Formula  Symmetry  Functional  Mean lattice thermal conductivity with one isotope of each element at 300 K by the Boltzmann equation in r2SCAN [W/(m K)]
As2TeSe2  C2/m  ML-r2SCAN+rVV10  1.34